All values below are estimates from a machine-learned model of what the named method would give, not calculations or measurements. Some random noise has been added.

Method: ML-r2SCAN; property: work of separation (relaxed, with the impurity staying on whichever surface gives the lower energy); structure: a layer of Cu(111) on a substrate of NiGe(111) (MnP structure) with 11.0 atoms/nm² of Si sandwiched between them (remark: not checked against measurements); value: 1.7 J/m².
Modelling the interface between Sn(100) and Al2O3(100) (β-gallia structure) containing a sheet density of 9.2e14 H atoms per cm² (remark: this method failed a lab check: a work of adhesion's change between two substrates) with ML-r2SCAN+rVV10, one finds that the relaxed film-substrate work of separation is 0.44 J/m2.
For a system consisting of RuAl(110) on baddeleyite-type ZrO2(111) with Mg at an areal density of 10.1 nm^-2 trapped beneath the film (remark: not checked against measurements), the ML-r2SCAN relaxed work of separation (cost per unit area of detaching the film, with the impurity on the more favourable face) is about 1.42 J/m2.
The ML-r2SCAN+rVV10 functional places the film-substrate work of separation (including relaxation, with the impurity remaining on the surface where it is more stable) for W(110) deposited over N impurities at 1.3e15 cm⁻² on rock salt-type ZrN(001) (remark: this method has passed no lab check, and failed one on pairs that react) at 3.4 J/m2.
In the ML-r2SCAN+rVV10 description of the Cu(001)-on-TiN(001) (rock salt structure) interface carrying S at 12.4 atoms per nm² (remark: this method has passed no lab check, and failed one on pairs that react), the work of adhesion (energy per area to part the interface into relaxed surfaces, leaving the impurity where the energy is lower) is 1.4 J/m².
What does ML-r2SCAN give for the relaxed separation work of the Ag(001)/Al-ended 211 MAX-type Ti2AlN(0001) interface after the addition of an amount of Cl equivalent to 0.18 ML (remark: not checked against measurements)? 1.22 J/m².
Evaluating the relaxed work of separation for Bi(0001)/MoSi2(101) (molybdenum disilicide structure) with B at a dose of 8.3e14 cm^-2 between film and substrate (remark: this method has passed no lab check, and failed one on pairs that react) with ML-r2SCAN+rVV10 gives about 0.7 J/m².
In ML-r2SCAN, the relaxed adhesion energy (work per area to split the interface, minimized over which surface keeps the impurity) associated with Pd(111) deposited over 6.9e14 atoms/cm² of O on olivine-type BeAl2O4(100) (remark: not checked against measurements) is 0.9 J/m².
Density functional theory with ML-r2SCAN+rVV10 puts the relaxed work of adhesion for CuAu(101)/Co2Si-type Ni2Si(210) with 12.1 atoms/nm² of Cl between film and substrate (remark: this method has passed no lab check, and failed one on pairs that react) at 1.80 J/m².
Going by ML-r2SCAN, the relaxed film-substrate work of separation for Ir(001) on ruthenium diboride-type RuB2(110) with 0.67 ML of O where the two meet (remark: not checked against measurements) should be 1.0 J/m2.
The table lists the ML-r2SCAN+rVV10 relaxed work of adhesion for Sn(100) on rock salt-type TaC(001) with 6.4e14 S atoms per square centimetre trapped beneath the film (remark: this method has passed no lab check, and failed one on pairs that react) as 0.96 J/m².
In the ML-r2SCAN+rVV10 description of Zn(0001) on AlF3(11-20) (rhombohedral trifluoride structure) with 4.3 H atoms per square nanometre trapped beneath the film (remark: this method failed a lab check: a work of adhesion's change between two substrates), the interfacial work of separation (both surfaces relaxed, impurity retained by the one that binds it more strongly) is 0.1 J/m².
In the case of the Ag(111)/OsB2(210) (ruthenium diboride structure) stack with 1.4e15 atoms/cm² of B between the layers (remark: not checked against measurements), the relaxed adhesion energy (work per area to split the interface, minimized over which surface keeps the impurity) from ML-r2SCAN is 1.25 J/m2.
